Machine-learning estimates, not calculations

| crystal | theory | remark | work of separation [J/m²] |
|---|---|---|---|
| tetragonal HgCdTe2 (100) [zincblende (110)] covered by fcc Pd (100) | ML-r2SCAN+rVV10 | this method failed a lab check: work of separation | 2 |
| tetragonal BiOCl (001) covered by orthorhombic La2TiO5 (100) | ML-r2SCAN+rVV10 | - | 0.8 |
| R-3 Ba2BiSbO6(11-20) on P42/nmc HfO2(101) | ML-r2SCAN+rVV10 | - | 1.5 |
| body-centered tetragonal In (110) covered by tetragonal Sn (101) | ML-r2SCAN+rVV10 | - | 1 |
| Fm-3m BaF2(111) on Fm-3m SrCl2(111) | ML-r2SCAN+rVV10 | - | 0.4 |
| monoclinic NbAs2 (20-1) covered by rhombohedral Bi3Se4 (0001) | ML-r2SCAN+rVV10 | - | 0.7 |
| pyrite-type CuS2 (110) covered by tetragonal W2B (001) | ML-r2SCAN+rVV10 | - | 4.2 |
| orthorhombic Nb3B4 (001) covered by cubic MgAu (100) | ML-r2SCAN+rVV10 | - | 3.6 |
| P6/mmm TiB2(10-11) on I41md NbP(001) | ML-r2SCAN+rVV10 | - | 4 |
| antifluorite K2S (110) covered by rhombohedral MnTiO3 (01-12) | ML-r2SCAN+rVV10 | - | 0.7 |
| L21 Co2FeAl (110) covered by monoclinic TaSe3 (001) | ML-r2SCAN+rVV10 | - | 1.7 |
| cubic Ge (100) covered by tetragonal Ni3P (100) | ML-r2SCAN+rVV10 | this method failed a lab check: work of separation | 2.6 |